Machine-learning estimates, not calculations

formula, space group, system, functional, equilibrium binding energy at the host's own trapped hole's level [eV]
monoclinic HfO2, P21/c, single Na interstitial paired with one H atom in an interstitial position at nearest-neighbour distance, estimated HSE06, -0.09